At the ML-r2SCAN+rVV10 shifted to the HSE06 gap level, Tl3TiSb3S8 (No. 99) shows a static electronic birefringence of 0.34. According to ML-r2SCAN+rVV10 shifted to the HSE06 gap, silver gold sulfide (AgAuS6) (No. 2) has a static electronic birefringence of 0.87. At the ML-r2SCAN shifted to the HSE06 gap level, SbTaO4 (P2/c) shows a static electronic birefringence of 0.136. According to ML-r2SCAN+rVV10 shifted to the HSE06 gap, beta-NH4LiSO4 (No. 33) has a static electronic birefringence of 0.0134. At the ML-r2SCAN+U shifted to the HSE06 gap level, AgHfV2O7 (C2) shows a static electronic birefringence of 0.150. At the ML-r2SCAN+rVV10 shifted to the HSE06 gap level, rubidium protactinium phosphide (RbPaP2) (No. 166) shows a static electronic birefringence of 0.59. According to ML-r2SCAN+U+rVV10 shifted to the HSE06 gap, MgMnCl4 (P3) has a static electronic birefringence of 0.0264. At the ML-r2SCAN shifted to the HSE06 gap level, Li2Ca2SiTe (No. 26) shows a static electronic birefringence of 0.117. At the ML-r2SCAN shifted to the HSE06 gap level, SrHfSb2O8 (No. 12) shows a static electronic birefringence of 0.067. According to ML-r2SCAN shifted to the HSE06 gap, strontium scandium tantalum nitride (SrSc2Ta2N6) (No. 139) has a static electronic birefringence of 0.260. According to ML-r2SCAN shifted to the HSE06 gap, double perovskite NaGdMgWO6 has a static electronic birefringence of 0.040. According to ML-r2SCAN shifted to the HSE06 gap, BaAgAsO4 (No. 63) has a static electronic birefringence of 0.033. According to ML-r2SCAN shifted to the HSE06 gap, francium rubidium manganese oxide (FrRb2MnO4) (No. 71) has a static electronic birefringence of 0.0235. At the ML-r2SCAN+rVV10 shifted to the HSE06 gap level, C8H6BrNS2 (No. 4) shows a static electronic birefringence of 0.35. At the ML-r2SCAN+rVV10 shifted to the HSE06 gap level, Si6H4GaF3O2 (No. 2) shows a static electronic birefringence of 0.30. At the ML-r2SCAN shifted to the HSE06 gap level, BaGa2TeO6 (No. 15) shows a static electronic birefringence of 0.097.